Estimates for ideal, clean interfaces

| compound | functional | remark | work of separation [J/m²] |
|---|---|---|---|
| fcc Pb (111) on bcc Cs (110) | ML-predicted r2SCAN+rVV10 | - | 0.56 |
| tetragonal SrGa4 (101) on tetragonal TaO2 (110) | ML-predicted r2SCAN+rVV10 | - | 1.25 |
| monoclinic TaSb2 (001) on cubic RbH (110) | ML-predicted r2SCAN+rVV10 | this method failed a lab check: work of separation | 0.92 |
| P4/mmm TiAl(110) on Fm-3m Cu(111) | ML-predicted r2SCAN+rVV10 | - | 3.21 |
| orthorhombic RuB2 (100) on orthorhombic YF3 (010) | ML-predicted r2SCAN+rVV10 | this method failed a lab check: work of separation | 0.49 |
| Ce (111) bonded to Ti-terminated PbTiO3 (100) (tetragonal perovskite structure) | ML-predicted r2SCAN+rVV10 | this method failed a lab check: a work of adhesion's change between two substrates | 2.44 |
| cubic Mo3Ge (100) on tetragonal CuAlS2 (103) | ML-predicted r2SCAN+rVV10 | this method failed a lab check: work of separation | 2.27 |
| bcc Ta (111) on orthorhombic CaZrO3 (010) | ML-predicted r2SCAN+rVV10 | this method failed a lab check: work of separation | 2.48 |
| tetragonal Sn (101) on cubic FeCo (110) | ML-predicted r2SCAN+rVV10 | - | 2.94 |
| orthorhombic LaAsTe (001) on hexagonal WSe2 (0001) | ML-predicted r2SCAN+rVV10 | - | 0.35 |
| hexagonal NbAu2 (11-20) on cubic K2SiF6 (110) | ML-predicted r2SCAN+rVV10 | this method failed a lab check: work of separation | 0.87 |
| D022 NbGa3 (101) on cubic Mg2Sn (110) | ML-predicted r2SCAN+rVV10 | this method failed a lab check: work of separation | 1.81 |
| hexagonal Ta2AlC (0001) on orthorhombic Co2Si (001) | ML-predicted r2SCAN+rVV10 | - | 5.02 |
| rutile IrO2 (110) on cubic NbRuSb (100) | ML-predicted r2SCAN+rVV10 | this method failed a lab check: work of separation | 3 |
| orthorhombic PtGe2 (010) on cubic TaC (100) | ML-predicted r2SCAN+rVV10 | - | 1.43 |
| hexagonal Hf5Si3 (10-11) on rhombohedral NaInSe2 (10-14) | ML-predicted r2SCAN+rVV10 | this method failed a lab check: work of separation | 1.92 |